Estimated by a model fitted to DFT

rutile SnO2 in P42/mnm, Ga on the Sn sublattice immediately neighbouring a single Mg atom replacing Sn by surrogate HSE06 -> binding energy (positive if they attract) (Ga_Sn(-1) + Mg_Sn(-2) → Ga_Sn–Mg_Sn(-3)) -0.73 eV
HfZrO4 in Pc, Ge on Zr's site next to Ta on Zr's site, an ordered alloy by ML-HSE06 -> defect-pair binding energy for Ge_Zr(-2) + Ta_Zr(-3) → Ge_Zr–Ta_Zr(-5) -0.48 eV
wurtzite GaN, complex of a Mn_i interstitial and interstitial N by surrogate HSE06 -> binding energy for E_F pinned at mid-gap 1.41 eV
wurtzite AlN, arsenic in place of one nitrogen atom paired with a calcium atom occupying an aluminum site by estimated HSE06 -> neutral-state association energy 1.04 eV
beta-Ga2O3 in C2/m, W on Ga's site next to interstitial Ga by ML-estimated HSE06 -> binding energy with the Fermi level at mid-gap -1.1 eV
crystalline InGaZnO4, with Ga and Zn ordered in rows, F interstitial beside substitutional W on the In sublattice by surrogate HSE06 -> binding energy (attraction positive) for W_In(+3) + F_i(-1) → W_In–F_i(+2) 1.3 eV
α-Al2O3, extra Na atom between lattice sites paired with Cl occupying one O site at nearest-neighbour distance by estimated HSE06 -> binding energy with pair and constituents neutral 2.03 eV
silicon, Ag on Si's site next to interstitial C by ML-predicted HSE06 -> energy released by the reaction Ag_Si(0) + C_i(+1) → Ag_Si–C_i(+1) 1.38 eV